Machine-learning estimates, not calculations

- P6/mmm HfB2(10-11) on Pnma Ir2Si(001): ML-estimated r2SCAN+rVV10 work of separation 4 J/m²
- Fm-3m Pt(100) on P21/m TiS3(10-1): ML-estimated r2SCAN+rVV10 (remark: this method failed a lab check: work of separation) work of separation 2 J/m²
- tetragonal NbIr(110)/orthorhombic ZnCl2(010): ML-estimated r2SCAN+rVV10 (remark: this method failed a lab check: work of separation) work of separation 1.5 J/m²
- cubic Ir2P(111)/tetragonal Ti5Se4(100): ML-estimated r2SCAN+rVV10 work of separation 1.8 J/m²
- cubic NdPdBi(100)/rhombohedral AgInO2(01-12): ML-estimated r2SCAN+rVV10 work of separation 1.6 J/m²
- cubic Pd(110)/TiSi2(021) (Cmcm): ML-estimated r2SCAN+rVV10 work of separation 4.7 J/m²
- monoclinic Nb2O5(100)/rhombohedral MgPdF6(01-12): ML-estimated r2SCAN+rVV10 work of separation 0.6 J/m²
- Im-3m Ta(100) on I4/mmm Bi2O2Se(103): ML-estimated r2SCAN+rVV10 (remark: this method failed a lab check: work of separation) work of separation 3.2 J/m²